These calculated values have been blurred a little, so none is exact

Q: What does approximate HSE06 give for Ta substituting for Hf in the first coordination shell of Sr on the Hf sublattice in monoclinic HfO2 in P21/c (remark: the host may rearrange around Sr_Hf–Ta_Hf(+2); the host may rearrange around Sr_Hf(+1))?
A: The binding energy (positive if they attract) (Sr_Hf(+1) + Ta_Hf(+1) → Sr_Hf–Ta_Hf(+2)) is -0.44 eV.